Surrogate-model predictions

With ML-r2SCAN+rVV10, we obtain for TmAu(110) grown on CrB(021) a work of interfacial separation of 3.62 J m⁻².
With ML-r2SCAN+rVV10, we obtain for cubic ZrO2(111) grown on Y3TaO7(110) a work of interfacial separation of 3.27 J m⁻².
Calculations on V2AlC(0001) grown on Pt(100) with ML-r2SCAN+rVV10 yield a work of interfacial separation of 6.39 J m⁻².
With ML-r2SCAN+rVV10, we obtain for LiF(100) grown on Cu2SnS3(010) a work of interfacial separation of 0.32 J m⁻².
Calculations on Co2Si(001) grown on Th(110) with ML-r2SCAN+rVV10 yield a work of interfacial separation of 3.8 J m⁻².
With ML-r2SCAN+rVV10, we obtain for Rh(100) grown on Ag2ZnSnS4(001) (remark: this method failed a lab check: work of separation) a work of interfacial separation of 2.1 J m⁻².
With ML-r2SCAN+rVV10, we obtain for Al(111) grown on PtTe(0001) a work of interfacial separation of 0.83 J m⁻².
Calculations on Ta2Ni(110) grown on Co2MnSn(100) with ML-r2SCAN+rVV10 yield a work of interfacial separation of 5.21 J m⁻².
Calculations on NiSb(10-10) grown on LaRu2(100) with ML-r2SCAN+rVV10 yield a work of interfacial separation of 2.65 J m⁻².
Calculations on NiGe(101) grown on Ti2O(0001) with ML-r2SCAN+rVV10 yield a work of interfacial separation of 4.36 J m⁻².
With ML-r2SCAN+rVV10, we obtain for CaAg(010) grown on RbN3(100) (remark: this method failed a lab check: work of separation) a work of interfacial separation of 0.75 J m⁻².
With ML-r2SCAN+rVV10, we obtain for ScB12(110) grown on LaRh2(110) a work of interfacial separation of 4.2 J m⁻².
With ML-r2SCAN+rVV10, we obtain for PrMg(110) grown on YGe(111) a work of interfacial separation of 1.74 J m⁻².
With ML-r2SCAN+rVV10, we obtain for P63/mmc ScTe(10-10) on Amm2 La4O4Se3(100) (remark: this method failed a lab check: work of separation) a work of interfacial separation of 0.92 J m⁻².
Calculations on Ru(0001) grown on RbN3(100) with ML-r2SCAN+rVV10 (remark: this method failed a lab check: work of separation) yield a work of interfacial separation of 0.82 J m⁻².
With ML-r2SCAN+rVV10, we obtain for Nd(0001) grown on LiTl(110) a work of interfacial separation of 1.55 J m⁻².